GaAl3As2P2 (Pm-3m) by ML-r2SCAN -> optical dielectric constant calculated with r2SCAN 10
Be23Si5N22 (Pmm2) by ML-r2SCAN -> optical dielectric constant calculated with r2SCAN 4.4
SnIn4S7 (Pc) by ML-r2SCAN -> optical dielectric constant calculated with r2SCAN 5.7
SmSr9Te6ClO28 (P21) by ML-HSE06 -> clamped-ion dielectric permittivity ε(∞) 3.3
AgLaSe2 (I41md) by ML-r²SCANh -> clamped-ion dielectric permittivity ε(∞) 7.4
Ba2CuO4H4Cl2 (P4mm) by ML-HSE06 -> clamped-ion dielectric permittivity ε(∞) 3.0
SnNa2As2 (Ibam) by ML-r²SCAN and r²SCAN+rVV10 -> clamped-ion dielectric permittivity ε(∞) 8
Mg2Ga4GeHfP8 (Pm) by ML-r2SCAN -> optical dielectric constant calculated with r2SCAN 9
BaSrHg4Se4S2 (Cmc21) by ML-r2SCAN -> optical dielectric constant calculated with r2SCAN 7.4
Ge2ON2 (P1) by ML-r2SCAN -> optical dielectric constant calculated with r2SCAN 3.8
ScCu5O4 (P-3m1) by ML-HSE06 -> clamped-ion dielectric permittivity ε(∞) 5.8
ScYSrO4 (Pnma) by ML-r2SCAN -> clamped-ion dielectric permittivity ε(∞) 4.0
AlAuBaSe4 (P4/nbm) by ML-r2SCAN -> optical dielectric constant calculated with r2SCAN 6.2
Mg2SrSb2 (P-3m1) by ML-HSE06 -> clamped-ion dielectric permittivity ε(∞) 9
NiCuP2O7 (C2) by ML-r²SCAN+U and HSE06 -> clamped-ion dielectric permittivity ε(∞) 3.2
Na7Mg7GaSiH42Ir8 (P4/nmm) by ML-r2SCAN -> clamped-ion dielectric permittivity ε(∞) 4.6
AlY2Li3Ba3N6 (Cmc21) by ML-r2SCAN -> clamped-ion dielectric permittivity ε(∞) 6.3
Ba4Ca4ScAl6SnO20 (Cm) by ML-r²SCAN and HSE06 -> clamped-ion dielectric permittivity ε(∞) 3.4
Ge2TeS6 (C2221) by ML-HSE06 -> clamped-ion dielectric permittivity ε(∞) 6.0
ZnCuF4 (I-4) by ML-HSE06 -> clamped-ion dielectric permittivity ε(∞) 2.1
TbKSeS (P-1) by ML-HSE06 -> clamped-ion dielectric permittivity ε(∞) 4.7
C12H36Cl2P4W (I-42m) by ML-r2SCAN -> optical dielectric constant calculated with r2SCAN 2.9
La3ReO7 (Amm2) by ML-HSE06 -> clamped-ion dielectric permittivity ε(∞) 4.5
ZrHfBa2N4 (I-4) by ML-r2SCAN -> optical dielectric constant calculated with r2SCAN 6.2